orthorhombic La-Pd-Zn compound La8PdZn2 (space group Immm, orthorhombic) was studied in ML-r2SCAN meta-GGA, where its cohesive energy equals 3.78 eV/atom.